Values estimated by a neural network:

Mg6In5Bi (space group Cmmm)
functional: ML-r2SCAN
predicted band gap Eg: 0.00 eV